A machine-learned model estimated all of the following values to approximate the stated functional; they are not calculations or measurements. Some random noise has been added.

Note that the estimated r²SCAN interfacial segregation energy (energy at the preferred interface site, taking the semiconductor interior as zero) for the Cu interstitial at the interface between trimolybdenum silicide and silicon(111) (remark: an idealized interface) is -1.10 eV.
The table lists the estimated HSE association energy (energy cost of separating the pair) for neutral defects for the bismuth-carbon pair (Bi_O–C_i) in OZn as 0.7 eV.
In the case of interstitial Hf placed at the lanthanum monogermanide (relaxed from COD 7222537)-on-silicon(110) interface (remark: an idealized interface), the interface segregation energy (lowest-energy interface site minus semiconductor bulk site) from estimated r²SCAN is -2.86 eV.
The value we adopt for the estimated HSE complex binding energy (energy cost of separating the pair) for neutral defects of Br on Ge's site next to Ta on Ge's site in zinc-blende SiGe (F-43m, an ordered alloy) is 1.15 eV.
Estimated film-substrate work of separation (including relaxation, with the impurity remaining on the surface where it is more stable) for tantalum(110) in contact with hafnium oxide (101) (tetragonal zirconia structure) across an interface containing 0.44 ML of B (remark: not checked against measurements) (estimated r²SCAN): 1.81 J/m^2.
The estimated r²SCAN interfacial dopant segregation energy for one Ni atom in an interstitial position where RhIn (relaxed from COD 1539275) meets silicon(100) (remark: an idealized interface) is -1.6 eV.
With estimated r²SCAN, the relaxed work of adhesion for iridium(001) on ruthenium dioxide (110) (rutile structure) with C at a dose of 6.4e14 cm^-2 trapped beneath the film (remark: not checked against measurements) is 1.2 J/m^2.
With the estimated r²SCAN functional, the segregation energy per dopant atom for the Pt_i defect in the interfacial region of niobium nitride (rock salt)/silicon(100) (remark: an idealized interface) works out to about -1.5 eV.
Turning to a vacancy whose nearest neighbours include two Mg and two Sb in diamond-cubic Ge (Fd-3m, cubic), the estimated HSE overall cluster binding energy (all species neutral, positive when more stable than the fully separated parts) amounts to 5.89 eV.
